amorphous As29Ga18Se53; ML-r2SCAN+D3 (remark: a learned potential made the glass); ΔE_f: -0.25 eV atom⁻¹
PtTa on amorphous HfO2 with 2 O/nm² between them; ML-r2SCAN meta-GGA (remark: a learned potential made the glass); unrelaxed work of separation: 3.46 J/m²
Fe₂Ni₅Pt (#139); ML-r2SCAN meta-GGA; ħω_p: 5.62 eV
PbZr₀.₂₅Ti₀.₇₅O₃/LaScO₃ heterostructure, coherently strained to (001)-oriented SrHf₀.₇₅Sn₀.₂₅O₃; an ML model of a dielectric-dependent hybrid with spin–orbit coupling (remark: this method failed a lab check); hole barrier from PbZr₀.₂₅Ti₀.₇₅O₃ into LaScO₃: 0.97 eV
CaNiN₂ (#12), neutral vacancy on the nitrogen sublattice, N-rich; ML-r2SCAN meta-GGA; formation enthalpy: 1.15 eV
Ca2SmTaO6 (P21); ML-r2SCAN meta-GGA; ε_∞: 4.04
Ta₂Nb₃Mo₃ (#71); ML-r2SCAN meta-GGA; ħω_p: 6.80 eV
Sc₁₂Cr₃Ni₂Ir (#65); ML-r2SCAN meta-GGA; estimated energy band gap: 0.00 eV
Ba₂Pb(OH)₆ (#148); ML-r2SCAN+rVV10; bulk modulus: 43.6 GPa
tetragonal Ba₄Sb₂O (001)/orthorhombic Zn₂SnO₄ (001) [spinel (100)] interface; ML-r2SCAN+rVV10 with HSE06 band edges; hole barrier from Ba₄Sb₂O into Zn₂SnO₄: 3.01 eV
fcc Au (110)/hexagonal AlN (101̄0) stack; ML-r2SCAN+rVV10 with HSE06 band edges (remark: this method failed a lab check); n-type Schottky barrier height: 3.37 eV
Ba₃As₄O(011) surface (#14); ML-r2SCAN+U+rVV10; ionization energy: 3.30 eV
SrHgOSe(101̄0) surface (#186), from the bulk band edges; ML-r2SCAN meta-GGA; ionization energy: 5.26 eV
KCo₂Sb₂ (#129); ML-r2SCAN meta-GGA; shear modulus of elasticity: 22.8 GPa
Ra₂GeSe₄(101) surface (#62), from the bulk band edges; ML-r2SCAN+rVV10; ionization energy: 4.95 eV
Rb₃BiCl₆(001) surface (#84), from the bulk band edges; ML-HSE06 hybrid DFT; ionization energy: 6.58 eV
TlAcTe₂(505̄2) surface (#166); an ML model of the study of adsorption in HSE06+D4 (starting from r2SCAN+rVV10's structures); HSE06-D4 adsorption energy of CO: -0.38 eV
Hf₄Te₂₃ (#12); ML-r2SCAN+D4; bulk modulus: 18.3 GPa
PdInTaO₆ (#102); ML-r2SCAN meta-GGA; static relative permittivity: 19.4
Mg₄InPTe₄ (#4), carriers: holes; ML-HSE06 with spin-orbit coupling where it matters, averaged at 300 K, over all directions; direction-averaged hole mass from HSE06: 1.02 mₑ
CoF2 (Pbcn), (110) surface; ML-RPBE; OH adsorption energy using the revised PBE functional of Hammer, Hansen and Nørskov: 0.62 eV
ScNiSnRu (#115); ML-r2SCAN meta-GGA; shear modulus of elasticity: 69 GPa
Co₃Si₃Ni₂Pt (#62), interchange of one Co atom and one Si atom, charge: 0; ML-r2SCAN meta-GGA; ΔE for site exchange of a nearby atom pair: 1.28 eV
a-Si-Ga-Zr-Al-O (cation ratio Si:Ga:Zr:Al = 69:17:11:3); ML-r2SCAN+rVV10 (remark: a learned potential made the glass); energy of formation: -2.88 eV atom⁻¹